Estimates, from a fitted model

# ML-estimated lattice parameter c [Å]; ML-estimated volume modulus [GPa]
rhombohedral Sm₆.₅₈Gd₀.₄₂CoI₁₂ (R3̄), 13.59 19.4
hexagonal Nb₅Pd₃ (P6₃/mcm), 6.52 203
P4/mbm Cd2SiB2Rh5, 3.533 201
rhombohedral Ba₃LaRhO₆ (R3̄c), 12.16 100
R32 Tm0.9Sm0.1Ni3Co9.23, 8.62 163
tetragonal GdCoPO (P4/nmm), 9.22 111
hexagonal LaVSi₃ (P6₃/mmc), 6.05 114
hexagonal NdC₂Ir₃ (P6/mmm), 4.177 236
tetragonal SrEu₂PdO₅ (P4̄b2), 6.69 132
R-3m Ag2Mg(CO3)2, 18.53 87
tetragonal P₀.₉₉₈Fe₀.₀₀₂O₂ (P4₂/mnm), 5.28 25.6
hexagonal V₂P₀.₀₆S₀.₉₄C (P6₃/mmc), 11.36 192
hexagonal Re₀.₄₃W₀.₅₇B₂ (P6₃/mmc), 10.88 350
tetragonal MnGaScSe₄ (I4̄), 10.87 40.1
rhombohedral Ba₃Al₂As₆H₆O₁₈ (R3̄), 14.85 42.0
trigonal Cu₂Sn(AsS₃)₂ (P3̄), 10.74 35.3
tetragonal NaAl₀.₉₉Ga₀.₀₁Si (P4/nmm), 7.43 41.7
tetragonal CrWBrO₄ (P4/nmm), 7.72 55
rhombohedral CsGdSe₂ (R3̄m), 24.54 37.0
P4/mbm Ca2TiGe2, 5.45 63
hexagonal MnNiMo₃O₈ (P6₃mc), 10.46 156
hexagonal V₂BiCo₃ (P6₃/mmc), 5.63 161
rhombohedral LiTaIn₀.₀₁₆Sc₀.₀₀₀₅O₃ (R3c), 14.67 136
rhombohedral Gd₂Te₂PbS₂ (R3̄m), 25.32 48.7
rhombohedral Co₂H₃PbN₃O₉ (R3m), 11.71 38.7
trigonal Li₅FeBr₂O₈F₂ (P3), 9.49 45.1
P63/mmc Ta3W, 6.59 217
P4/nmm AsGaSi, 11.46 72
hexagonal La₂Ni₂Cl (P6̄m2), 9.73 53
tetragonal F₈PtC₄S₂I₂ (P4₃2₁2), 10.96 9.6
trigonal CaAg₂O₂ (P3̄m1), 7.52 92
rhombohedral Fe₁.₉Al₀.₁Mn₀.₀₃S₃O₁₂ (R3̄), 18.55 47.4